These calculated values have been blurred a little, so none is exact.

For the tetragonal PbTiO3(100)/tetragonal BaSrTi2O6(110) [perovskite (100)] heterojunction, approximate r²SCAN+rVV10 with HSE06 band edges gives the barrier height for electrons going from BaSrTi2O6 to PbTiO3 as 0.10 eV.
The short answer is that the approximate HSE interfacial segregation energy (Si bulk reference) for Bi incorporated on Ge or Si sites at the boundary between the Ge layer and the underlying Si(001) (at a coverage of 1.69 × 10¹⁴ atoms cm⁻²) is about 0.0 eV.
In the approximate HSE description of a F interstitial defect in c-indium sesquioxide (remark: F_i can rearrange into a lower defect), the (0/-) level relative to the valence band maximum is 0.9 eV.
For vacancy-mediated Be diffusion on the Ga sublattice in β-gallia (No. 12, charge state -4) (remark: The guest and the vacancy have formal charges of one sign, so they may repel, and be kept together only by the definition), the approximate r²SCAN upper bound to the energy barrier for migration in three dimensions is about 2.28 eV.
We consider the junction between SrTiO3 and NaTaxSb1−xO3 (x = 0.25), (001) orientation, at the in-plane lattice constant of NaTa0.25Sb0.75O3, for which the approximate dielectric-dependent hybrid + spin-orbit coupling barrier height for holes going from SrTiO3 to NaTa0.25Sb0.75O3 is about 1.2 eV.
For the activation energy for diffusion (Ea) of vacancy-mediated Zn diffusion on the Nb sublattice in bcc niobium metal (No. 229), approximate r²SCAN yields 3.14 eV.
Approximate r²SCAN+rVV10 predicts the unrelaxed interfacial cleavage energy for 1L-TiS3 contacted by Ir(110) (remark: the sheet didn't stay whole) to be 2.9 J m⁻².
